Learned estimates of DFT results (not calculations).

1. ordered Y2Zn0.5Cd0.5IrO6 (No. 51), Ir–Zn exchange defect, charge: 0: ML-r²SCAN site-exchange energy for two neighboring atoms 0.73 eV
2. TiCd (No. 109), Ti–Cd exchange defect, charge: 0: ML-r²SCAN site-exchange energy for two neighboring atoms 0.98 eV
3. In7Cu (No. 71), Cu–In exchange defect, charge: 0: ML-r²SCAN site-exchange energy for two neighboring atoms 0.28 eV
4. LiGe3SbSe5 (No. 160), Li–Ge exchange defect, charge: 0: ML-r²SCAN+rVV10 site-exchange energy for two neighboring atoms 0.00 eV